Crystal, Method, Remark, Formation energy per atom [eV per atom]
amorphous Ni0.87Ta0.13 alloy (density 1.759 g/cm³), ML-r2SCAN+rVV10, a learned potential made the glass, 0.06